Learned estimates of DFT results for known or invented materials (not first-principles results)

ML-r2SCAN run on Zr11AlGa2Sb2Rh (C2/m) finished: plasma frequency ω_p = 2.41 eV
ML-r2SCAN run on HfPdSi (#189) finished: plasma frequency ω_p = 1.82 eV